P<sub>13</sub>H<sub>12</sub>S<sub>2</sub> (P2<sub>1</sub>2<sub>1</sub>2) was studied in ML-r2SCAN+rVV10, where its hole DOS effective mass equals 5 mₑ. Al<sub>3</sub>NiPt<sub>10</sub> (P6<sub>3</sub>/mmc) was studied in ML-r2SCAN, where its P-wave velocity V<sub>P</sub> equals 4.5 km s⁻¹. Within ML-r2SCAN+U, Bi2Mg6O9 (Aem2) is found to have a linear pressure coefficient of E<sub>g</sub> of -31 meV/GPa. Within ML-r2SCAN+rVV10 shifted to the HSE06 gap, UNaCs<sub>2</sub>Br<sub>6</sub> (Fm-3m) is found to have a refractive index extrapolated to infinite wavelength of 1.7. RuV<sub>2</sub>Ti (F-43m) was studied in ML-r2SCAN, where its colour parameter L* equals 82. Within ML-r2SCAN+D4, SnS<sub>2</sub>I<sub>2</sub> (P-1) is found to have a mean atomic volume of 35 Å^3/atom. Within ML-r2SCAN+rVV10, GaP(100) covered by PbTe(100) is found to have a shortest interatomic distance across the interface of 2.7 Å. Within ML-r2SCAN+rVV10 shifted to the HSE06 gap, RbCdTlBr6 (P312) is found to have a refractive index at 589 nm of 2.0.